- KYCoBr6 (R3m, #160): ML-hybrid DFT (HSE06) predicted band gap 3.8 eV
- LiScO2 (R-3m, #166): ML-DD-r2SCANH with spin-orbit coupling predicted band gap 7.1 eV
- AlBi4Pd7Rh4 (P4/mmm): ML-hybrid DFT (HSE06) predicted band gap 0.0 eV
- ZrSb2Se6 (C2/m, #12): ML-hybrid DFT (HSE06) predicted band gap 0.0 eV